Surrogate-model predictions

Formula  Symmetry  System  Functional  Remark  Result
hafnon, HfSiO4  -  Ba_Si-Na_Hf complex  surrogate HSE06  -  binding energy (positive if they attract) (Ba_Si(+2) + Na_Hf(0) → Ba_Si–Na_Hf(+2)) 2.33 eV
Y3Al5O12  Ia-3d  iron migration by the interstitial mechanism, garnet, charge +2  estimated r2SCAN  -  migration enthalpy 0.76 eV
Hf0.5Zr0.5O2 in hafnia's polar orthorhombic form, with Hf and Zr in alternate (001) planes  -  interstitially diffusing Si, q = -2  surrogate r2SCAN  -  rate-limiting migration barrier 0.98 eV
zircon (ZrSiO4)  -  Y_Si substitution beside calcium in place of one zirconium atom  ML-predicted HSE06  shallow levels aren't counted  distance of the +2/+1 level below the conduction band 6.4 eV
Y2O3  -  Cl_O-V_O pair in charge state +1, bixbyite  ML-predicted r2SCAN  -  migration barrier 2.69 eV
La2O3  P-3m1  O-site I with an adjacent O vacancy carrying total charge -1, hexagonal  surrogate HSE06  -  migration enthalpy 3.32 eV
wurtzite AlN  -  O on N's site next to Sn on Al's site  ML-estimated HSE06  -  charge-conserving binding energy for O_N(+1) + Sn_Al(+1) → O_N–Sn_Al(+2) -0.88 eV
Sc2O3  Ia-3  migration of interstitial W, bixbyite, charge 0  ML-estimated r2SCAN  -  long-range migration barrier 1.93 eV
α-quartz SiO2  -  nearest-neighbor pair of P substituting for Si and Ag on the Si site  estimated HSE06  shallow levels aren't counted  ε(0/-1) − E_V 2.48 eV
wurtzite GaN  -  As_N-Si_N pair  estimated HSE06  -  binding energy of the complex formed via As_N(0) + Si_N(+1) → As_N–Si_N(+1) 0.99 eV
zinc-blende CdTe  F-43m  substitutional Li on the Cd site as a nearest neighbour of the Si_Cd substitutional defect  ML-HSE06  -  neutral complex dissociation energy 1.77 eV
InGaZnO4  P2/m  first-neighbour pair formed by one B atom in place of a host Ga atom and one Mg atom in place of a host Zn atom, an ordered alloy  ML-HSE06  -  stabilization energy of the pair in B_Ga(0) + Mg_Zn(0) → B_Ga–Mg_Zn(0) 0.09 eV